| Formula | Symmetry | Method | Remark | Result |
|---|---|---|---|---|
| melt-quenched amorphous Al0.51B0.26Hf0.23O1.61 | - | ML-r2SCAN+rVV10 | a learned potential made the glass | mass per unit volume 4.75 g cm⁻³ |
| orthorhombic MnO4TiV | Imma | ML-r2SCAN+U | - | K0 169 GPa |
| Pd(001) on NaCl(110) (rock salt structure) | - | ML-r2SCAN+rVV10 with HSE06 band edges | - | barrier height ΦBn 2.86 eV |
| crystalline AlMo on amorphous HfO2 | - | ML-r2SCAN | a learned potential made the glass; this method failed a lab check | WF_eff 3.74 eV |
| cubic Mg3S4Zn | P-43m | ML-r2SCAN | - | high-frequency relative permittivity 4.12 |
| tetragonal Mg11O12 | I-4 | ML-HSE06, on the structure from r2SCAN+U | - | high-frequency relative permittivity 2.80 |
| P4/nmm Bi2OS2(001)/Cmcm Hf3AlN(021) stack | - | ML-r2SCAN+rVV10 | this method failed a lab check | ideal work of separation 2.71 J/m2 |
| Mg2CeThN4 | P2/m | ML-r2SCAN | - | mh* 1.11 mₑ |
| rhombohedral Al2BaSe4 | R-3m | ML-r2SCAN and r2SCAN+rVV10 | - | static dielectric constant 9.2 |
| P2_12_12_1 Ag2SiO3(001) covered by P6_3/mmc BaNiO3(11-20) | - | ML-r2SCAN+rVV10 with HSE06 band edges | - | VBO (BaNiO3 − Ag2SiO3) -1.10 eV |
| tetragonal OSeZr | P4/nmm | ML-HSE06 | - | predicted band gap 1.41 eV |
| Fm-3m LiI(100)/Fm-3m BaS(100) stack | - | ML-r2SCAN+rVV10 | this method failed a lab check | ideal work of separation 0.46 J/m2 |
| monoclinic CuO4Ru | P2_1/c | ML-r2SCAN+U | - | ΔEf -0.84 eV atom⁻¹ |
| tetragonal Mg5S4Se | I4/mmm | ML-r2SCAN+rVV10 | - | isotopically pure average lattice thermal conductivity at 300 K (r2SCAN, BTE) 8.3 W m-1 K-1 |
| AlGaAs (Al content 87.5%)/Al0.375Ga0.625As0.1875P0.8125 heterojunction (substrate: GaAs0.7P0.3(110)) | - | ML-HSE06 with spin–orbit coupling | this method failed a lab check | VBO (Al0.875Ga0.125As − Al0.375Ga0.625As0.1875P0.8125) 0.12 eV |
| interface between NiP and 3C-SiC(001) | - | ML-r2SCAN | - | energy per unit interface area 1.53 J/m2 |